Properties predicted by machine learning for real and hypothetical materials:

crystal; functional; remark; hole barrier from the first layer into the second [eV]
In0.25Ga0.75As0.6875Sb0.3125/Al0.75Ga0.25As0.25Sb0.75 interface, (001) orientation, at the in-plane lattice constant of In0.625Al0.375As; ML-HSE06 + spin-orbit coupling; this method failed a lab check; 0.0
InAs/In0.25Al0.75As0.25Sb0.75 on In0.3125Al0.6875As0.4375Sb0.5625(001); ML-HSE06 + spin-orbit coupling; this method failed a lab check; -0.2